Predictions of a model fitted to DFT for known or invented materials (not calculations)

Q: What does ML-HSE06 + spin-orbit coupling give for the ZnCdSe (37.5% Zn)/In₀.₁₈₇₅Al₀.₆₂₅Ga₀.₁₈₇₅P heterojunction on GaP(001) (remark: this method failed a lab check)?
A: The ΔEc (second layer relative to the first layer) is 0.40 eV.

Task: estimate the ML-DD-RSH-CAM result for As vacancy in TlGa3As4 [I-42m] (remark: further charges may be stable).
Answer: acceptor level (0/-1) above Ev 0.60 eV

Q: What does an ML model of the study of adsorption in HSE06 (starting from r²SCAN+rVV10's structures) give for the (013) surface of RbSrBi [Pnma]?
A: The adsorption energy E_ads of CO calculated with the HSE06 hybrid functional is -0.30 eV.

Q: What does ML-r²SCAN+rVV10 give for a Pd(111) coating on anatase-structured TiO₂(001) (remark: this method failed a lab check)?
A: The work of separation is 1.30 J m-2.

Q: What does an ML model of a dielectric-dependent hybrid + spin-orbit coupling give for the PbZr₀.₂₅Ti₀.₇₅O₃/SrSnO₃ heterojunction on BaSnO₃(001) (remark: this method failed a lab check)?
A: The ΔEv (first layer relative to the second layer) is 1.45 eV.

Task: estimate the ML-DFT-r2SCAN result for the crystalline TaTi/a-HfO₂ interface, with 2 O/nm² at the interface (remark: a learned potential made the glass).
Answer: unrelaxed work of separation 3.74 J m-2

Task: estimate the ML-DFT-r2SCAN result for Ru₇ScAs₂ [I4/mmm, tetragonal].
Answer: incompressibility 225 GPa

Task: estimate the ML-r²SCAN+rVV10 result for a neutral Sn vacancy in Hf7SnTe8 [Fm-3m] (Sn-rich).
Answer: ΔEf 1.14 eV